Machine-learning estimates, not calculations

VN(110)/Ag(111) interface
functional: ML-r²SCAN+rVV10
remark: this method has passed no lab check, and failed one on pairs that react
work of separation: 1.95 J/m²

NbIr(101) on LiH(100)
functional: ML-r²SCAN+rVV10
remark: this method failed a lab check: work of separation
work of separation: 1.48 J/m²

C2/m Ta2Te3(20-1) on R-3 Mo3Te4(01-12)
functional: ML-r²SCAN+rVV10
work of separation: 0.29 J/m²

HoS(100) on Pd4S(110)
functional: ML-r²SCAN+rVV10
work of separation: 2.54 J/m²

TiB(101) on Cr5B3(101)
functional: ML-r²SCAN+rVV10
work of separation: 5.23 J/m²

ZnO2H2(010) on TeO3(0001)
functional: ML-r²SCAN+rVV10
work of separation: 1.74 J/m²

Ni3Ge(110) on Hf3Si2(110)
functional: ML-r²SCAN+rVV10
work of separation: 5.52 J/m²

Au(110) on Zr2Ni(110)
functional: ML-r²SCAN+rVV10
work of separation: 3.89 J/m²

MoB2(10-11) on Nb3B4(001)
functional: ML-r²SCAN+rVV10
work of separation: 4.7 J/m²

cubic ZnS(100) on NaMgF3(010)
functional: ML-r²SCAN+rVV10
work of separation: 0.79 J/m²

Pm-3m LaZn(100) on Fd-3m Si(100)
functional: ML-r²SCAN+rVV10
remark: this method failed a lab check: work of separation
work of separation: 3.73 J/m²

Pm-3m ZrIr3(100) on Fd-3m LaRu2(100)
functional: ML-r²SCAN+rVV10
work of separation: 4.75 J/m²

P-6m2 MoP(0001) on Fm-3m Al(100)
functional: ML-r²SCAN+rVV10
work of separation: 4.73 J/m²

I4/mcm Zr2Ni(101) on P42/mnm IrO2(110)
functional: ML-r²SCAN+rVV10
work of separation: 5.74 J/m²

AuZn(100) on RuO2(101)
functional: ML-r²SCAN+rVV10
work of separation: 2.18 J/m²

Fm-3m Th(100) on I41/a ZrGeO4(001)
functional: ML-r²SCAN+rVV10
remark: this method failed a lab check: work of separation
work of separation: 3.21 J/m²

ScPt3(100) on Pb2OClF(010)
functional: ML-r²SCAN+rVV10
remark: this method failed a lab check: work of separation
work of separation: 0.9 J/m²

Tm(10-10) on TiO2(112) [I4_1/amd]
functional: ML-r²SCAN+rVV10
remark: this method failed a lab check: work of separation
work of separation: 3.11 J/m²

SrPd5(0001) on B13C2(0001)
functional: ML-r²SCAN+rVV10
work of separation: 4.19 J/m²

BaNbO3(111) on RbO(011)
functional: ML-r²SCAN+rVV10
remark: this method failed a lab check: work of separation
work of separation: 0.61 J/m²

ThP(100) on cubic SrZrO3(100)
functional: ML-r²SCAN+rVV10
remark: this method failed a lab check: work of separation
work of separation: 2.03 J/m²

Sc3InN(110) on AgAlO2(10-10)
functional: ML-r²SCAN+rVV10
remark: this method failed a lab check: work of separation
work of separation: 2.73 J/m²

R-3m SmSI(0001) on P-3m1 Nd2O3(0001)
functional: ML-r²SCAN+rVV10
work of separation: 0.41 J/m²

Pm-3m TmTl(110) on R-3c CaCO3(10-11)
functional: ML-r²SCAN+rVV10
remark: this method failed a lab check: work of separation
work of separation: 1.11 J/m²

BeS(111)B on Pd3P2S8(0001)
functional: ML-r²SCAN+rVV10
work of separation: 0.81 J/m²

Ir2Si(001) on Pt(100)
functional: ML-r²SCAN+rVV10
work of separation: 4.11 J/m²

Fe(110) on Ti-ended Ti2SC(0001) (211 MAX structure)
functional: ML-r²SCAN+rVV10
remark: this method has passed no lab check, and failed one on pairs that react
work of separation: 4.56 J/m²

β-W(110) on Sc2C(0001)
functional: ML-r²SCAN+rVV10
work of separation: 3.25 J/m²

I4/mmm Ba4As2O(001) on Fm-3m K2SnCl6(100)
functional: ML-r²SCAN+rVV10
work of separation: 0.42 J/m²

HfRu(110) on tetragonal GeO2(100)
functional: ML-r²SCAN+rVV10
remark: this method failed a lab check: work of separation
work of separation: 2.53 J/m²

Ta-terminated Ta2B(001)/Zn(0001) interface
functional: ML-r²SCAN+rVV10
remark: this method has passed no lab check, and failed one on pairs that react
work of separation: 3.12 J/m²

δ-NbN(100) on Ti8C5(01-12)
functional: ML-r²SCAN+rVV10
work of separation: 4.27 J/m²